Properties predicted by machine learning for known or invented materials:

The (0 0 1) facet of tetragonal Bi(SeO₃)Cl [I4mm] (from the bulk band edges) was studied in ML-hybrid DFT (HSE06), where its ionisation energy equals 7.98 eV.
orthorhombic SrNi₃O₄ [Ama2] was studied in ML-PBEsol+U, where its static dielectric constant κ equals 13.0.
Within ML-DFT (r2SCAN), neutral v_Ti in tetragonal NaPtTi₂S₄ [I-4] (Ti-rich) is found to have an E_form of 3.15 eV.
The (1 0 0) facet of orthorhombic FeCo₂Pt [Cmcm] was studied in ML-DFT (r2SCAN), where its surface formation energy equals 2.17 J/m^2.
Within ML-r2SCAN+rVV10, the (1 0 0) facet of tetragonal ThCo₄Sn₆ [I-42m] is found to have an E_vac − EF of 4.24 eV.
lead(111) in contact with zinc gallate (001) (spinel type) was studied in ML-r2SCAN+rVV10 with HSE06 band edges, where its Schottky barrier Φn equals 0.74 eV.
Within ML-r2SCAN+U, Lu2W3O8 [Cmc21] is found to have a mh* of 3.6 mₑ.
monoclinic Na₂LiLu₃O₆ [C2/m] was studied in ML-DFT (r2SCAN), where its CBM effective mass equals 0.52 mₑ.